trigonal C1 O1 Te1 Th2 (space group P3m1, No. 156); an ML model of an optimally tuned hybrid with spin-orbit coupling; predicted energy band gap 1.26 eV
Pa-3 PdSb2(100) on F-43m BeTe(100); ML-r²SCAN+rVV10 with HSE06 band edges (remark: this method failed a lab check); n-SBH 1.92 eV